Estimated by a model fitted to DFT

ML-r²SCAN+rVV10 gives orthorhombic SrRuO3(100)/cubic CoGa(110) a work of separation of 1.87 J/m².
ML-r²SCAN+rVV10 gives L10 MnPt(110)/orthorhombic Ta3N5(001) (remark: this method failed a lab check: work of separation) a work of separation of 2.38 J/m².
ML-r²SCAN+rVV10 predicts that hexagonal LaZn5(0001)/trigonal CaMg2N2(0001) (remark: this method failed a lab check: work of separation) has a work of separation of 1.33 J/m².
ML-r²SCAN+rVV10 gives Fm-3m Au(110) on P4/mmm NbRu(110) a work of separation of 3.51 J/m².
ML-r²SCAN+rVV10 predicts that Na(110) on Ta2Si(101) (CuAl2 structure) (remark: this method has passed no lab check, and failed one on pairs that react) has a work of separation of 1.21 J/m².
ML-r²SCAN+rVV10 predicts that orthorhombic GeF2(100)/tetragonal NdOBr(001) has a work of separation of 0.2 J/m².
ML-r²SCAN+rVV10 gives cubic ZnSe(100)/Ruddlesden-Popper Ca3Ti2O7(100) a work of separation of 1.13 J/m².
ML-r²SCAN+rVV10 predicts that rhombohedral CsGeI3(11-20)/cubic NaBr(100) has a work of separation of 0.17 J/m².
ML-r²SCAN+rVV10 predicts that orthorhombic SrCO3(100)/orthorhombic InOF(100) has a work of separation of 1.08 J/m².
ML-r²SCAN+rVV10 gives Pnma TiB(101) on P63/mmc Os(10-11) a work of separation of 5.57 J/m².
ML-r²SCAN+rVV10 predicts that hexagonal Ti(10-11)/antifluorite Ir2P(100) has a work of separation of 7.47 J/m².
ML-r²SCAN+rVV10 predicts that hexagonal WN(10-10)/fluorite CaF2(111) (remark: this method failed a lab check: work of separation) has a work of separation of 0.41 J/m².
ML-r²SCAN+rVV10 predicts that Fm-3m TiN(100) on Fd-3m Fe3O4(100) has a work of separation of 3.19 J/m².
ML-r²SCAN+rVV10 gives cubic Cs2TeBr6(100)/rhombohedral NaTlO2(10-14) a work of separation of 0.2 J/m².
ML-r²SCAN+rVV10 predicts that trigonal IrGe4(0001)/perovskite SrBiO3(011) (remark: this method failed a lab check: work of separation) has a work of separation of 1.58 J/m².
ML-r²SCAN+rVV10 predicts that D03 Fe3Si(100)/tetragonal Sr2ZnN2(001) (remark: this method failed a lab check: work of separation) has a work of separation of 2.15 J/m².
ML-r²SCAN+rVV10 gives hexagonal PdTe(10-10)/fcc Au(100) a work of separation of 1.61 J/m².
ML-r²SCAN+rVV10 gives hexagonal Zr(10-10)/orthorhombic Si2N2O(110) (remark: this method failed a lab check: work of separation) a work of separation of 3.14 J/m².
ML-r²SCAN+rVV10 predicts that cubic Ba3SnO(100)/hexagonal Ta5N6(10-10) has a work of separation of 2.81 J/m².
ML-r²SCAN+rVV10 gives orthorhombic TiGe2(111)/monoclinic CoGe(100) a work of separation of 2.69 J/m².
ML-r²SCAN+rVV10 predicts that hexagonal HfB2(0001)/rhombohedral Bi(01-12) has a work of separation of 2.88 J/m².
ML-r²SCAN+rVV10 gives the Be(0001)/Si-ended W5Si3(110) interface (remark: this method has passed no lab check, and failed one on pairs that react) a work of separation of 2.23 J/m².
ML-r²SCAN+rVV10 predicts that B2 ErMg(100)/rock-salt TbAs(100) has a work of separation of 2.26 J/m².
ML-r²SCAN+rVV10 gives cubic CuCl(100)/fluorite ThO2(110) a work of separation of 1.05 J/m².